Ba4SbP3O14 (space group C2/c) / ML-r2SCAN (remark: without LO-TO splitting) / highest-frequency Γ mode without LO–TO splitting 1140 cm^-1